Output of a DFT surrogate for materials that may not exist.

crystal & method & result \\
\hline
Ba2Bi2O5(100) (P2_1/c)/CuAlSe2(101) (I-42d) stack & ML-r2SCAN+rVV10 with HSE06 band edges & valence band discontinuity ΔE_v (positive if higher in Ba2Bi2O5) -1.14 eV \\
KLaO2(10-11) (R-3m)/GaP(100) (F-43m) stack & ML-r2SCAN+rVV10 with HSE06 band edges & valence band discontinuity ΔE_v (positive if higher in KLaO2) -2.51 eV \\